Learned estimates of DFT results for real and hypothetical materials.

Task: estimate the ML-r²SCAN result for tetragonal Ti₂ZnNa [P4/mmm].
Answer: elastic shear modulus 29.4 GPa

Q: What does ML-r²SCAN give for rhombohedral Sr₃₀Cu₅Ni₃Pt₂ [R3]?
A: The elastic shear modulus is 9.5 GPa.

Q: What does ML-HSE06 on a learned potential's paths give for Mg migration by the vacancy mechanism in Ca2MgMoO6 [P21/c] (charge: 2, path: the easiest)?
A: The E_mig is 3.33 eV.

Q: What does ML-r²SCAN give for the (001) surface of Ta3Ru4Zn [P4/mmm]?
A: The specific surface energy is 2.42 J/m².

Task: estimate the ML-r²SCAN result for orthorhombic La₂Ir₅B₄ (0 1 1) [Fmmm].
Answer: specific surface energy 1.96 J/m²

Task: estimate the ML model of the study of adsorption in HSE06+D4 (starting from r2SCAN's structures) result for rhombohedral Cs₂ZrCrO₆ (10-14) [R-3].
Answer: HSE06+D4 adsorption energy of oxygen 3.10 eV

Task: estimate the ML-HSE06 on a learned potential's paths result for diffusion of interstitial Cu in orthorhombic BaCuDyS₃ [Cmcm] (ion charge: 1, path: the easiest).
Answer: E_mig 0.56 eV

Q: What does ML-r2SCAN with HSE06 band edges give for a S monovacancy in rhombohedral scandium sulfate (Sc₂(SO₄)₃) [R-3] (remark: further charges may be stable)?
A: The E(0/1-) - E_VBM is 3.30 eV.

Q: What does ML-HSE06 + spin-orbit coupling give for Zn0.75Mg0.25S0.3125Te0.6875/In0.4375Ga0.5625As on InP(001) (remark: this method failed a lab check)?
A: The valence band discontinuity ΔE_v (positive if higher in Zn₀.₇₅Mg₀.₂₅S₀.₃₁₂₅Te₀.₆₈₇₅) is -0.36 eV.

Q: What does ML-r2SCAN+rVV10 with HSE06 band edges give for Sm on Te's site in BaTeS3 [Pnma] (in the growth that favours it most) (remark: further charges may be stable)?
A: The formation energy with the Fermi level at midgap is 1.43 eV.

Task: estimate the ML-r2SCAN+rVV10 result for monoclinic CsCa₂Cl₅ [P2₁].
Answer: hole eff. mass 7.5 m_0

Task: estimate the ML-r2SCAN+rVV10 result for Bi2Se2Te [P3121].
Answer: electron effective mass 0.200 m_0

Task: estimate the ML-r²SCAN result for orthorhombic Hf₂Ir₂Sc [Immm].
Answer: ΔE_f -0.92 eV per atom

Q: What does ML-r2SCAN with HSE06's shift give for B₀.₈₂Al₀.₁₈OxNy glass (N/(N+O) = 0.62) (remark: a learned potential made the glass; this method failed a lab check)?
A: The estimated E_g (Tauc) is 4.71 eV.

Q: What does ML-r²SCAN give for the (110) surface of Zn3InGaN4 [Cmc21]?
A: The WF is 4.82 eV.

Task: estimate the ML-HSE06 + spin-orbit coupling result for the Si₀.₃₇₅Ge₀.₆₂₅/AlAs₀.₇₅Sb₀.₂₅ heterojunction (substrate: Ge(110)) (remark: this method failed a lab check).
Answer: valence band discontinuity ΔE_v (positive if higher in Si₀.₃₇₅Ge₀.₆₂₅) 0.44 eV

Q: What does ML-r2SCAN+rVV10 give for monoclinic Y₆As₃TeSe₂ [C2/m]?
A: The elastic shear modulus is 51 GPa.

Q: What does ML-r2SCAN+rVV10 with HSE06 band edges give for Hf₂Si(101)/NaBr(110) (remark: this method failed a lab check)?
A: The E_c − E_F at the interface is 0.98 eV.

Q: What does ML-r²SCAN give for tetragonal HoAl₈Ga₃Fe₁₇ (2 1 0) [P4mm]?
A: The WF is 4.17 eV.

Task: estimate the ML-r²SCAN result for hexagonal ThRh₂ [P6/mmm].
Answer: intrinsic resistivity at 300 K 27.3 μΩ-cm

Q: What does ML-r²SCAN give for HfMo2 on InGaP2(001)?
A: The interfacial energy γ is -0.12 J/m².

Q: What does ML-HSE give for Cl incorporated on the Se sublattice in monoclinic Cu₂CdSnSe₂S₂ [C2] (remark: further charges may be stable)?
A: The E(1+/0) - E_VBM is 0.84 eV.

Task: estimate the ML-r2SCAN+rVV10 result for Cs₂Se₃(010) on a Ba₂NF(10-14) substrate (remark: this method failed a lab check).
Answer: work of separation per unit area 0.51 J/m²

Task: estimate the ML-r2SCAN+rVV10 result for Hf₀.₇₁Al₀.₁₇Zr₀.₁₂OxNy glass (N/(N+O) = 0.67) (remark: a learned potential made the glass).
Answer: density 8.72 g/cm³